Machine-learning estimates, not calculations

When orthorhombic CuTe(001)/cubic AlP(110) is calculated with ML-r²SCAN+rVV10 (remark: this method failed a lab check: work of separation), the W_sep is 0.26 J m-2.

When cubic NaF(100)/tetragonal ZnF₂(100) is calculated with ML-r²SCAN+rVV10, the W_sep is 0.57 J m-2.

We ran ML-r²SCAN+rVV10 on P4/mmm FeNi(101) on Pm-3n Nb3Sn(111) and found that its W_sep is 3.49 J m-2.

When Fe(110) deposited on LiNbO₃(112̄0) (lithium niobate type) is calculated with ML-r²SCAN+rVV10 (remark: this method failed a lab check: a work of adhesion's change between two substrates), the W_sep is 1.5 J m-2.